Surrogate-model predictions

ML-predicted HSE06 gives Se on the O site next to an O interstitial in monoclinic HfO2 (remark: shallow levels aren't counted) a +6/+4 thermodynamic level (from VBM) of 0.26 eV.